Values estimated by a neural network for materials that may not exist (not simulated directly).

compound	symmetry	case	theory	remark	result
amorphous Co81K19	-	-	ML-DFT (r2SCAN)	a learned potential made the glass	formation energy per atom 0.2 eV per atom
Al6ZnGeP8	Pmn21	-	ML-DFT (r2SCAN)	-	r2SCAN-calculated ε_inf 8
CaZrO3/NaSbO3 heterostructure, strained to Ba0.5Pb0.5TiO3 (001)	-	-	an ML model of a dielectric-dependent hybrid + SOC	this method failed a lab check	valence band discontinuity ΔE_v (positive if higher in the first layer) 0.3 eV
TiAg4Te4	I-42m	-	ML-r2SCAN+rVV10	-	formation enthalpy -0.3 eV per atom
SnTiO4	Cmmm	missing Sn atom (v_Sn)	ML-hybrid DFT (HSE06)	further charges may be stable	transition level ε(0/+) measured from the VBM 1.1 eV
C11H17NO3	P1	(011) surface	ML-DFT (r2SCAN)	-	E_vac − E_VBM 5.5 eV
Ni3Ge(100) grown on MgCN2(11-20)	-	-	ML-r2SCAN+rVV10	this method failed a lab check	work of separation (WoS) 1.3 J m⁻²
Ag2GdAlO4	P2/m	neutral O vacancy, O-rich	ML-DFT (r2SCAN)	-	E_f 4.0 eV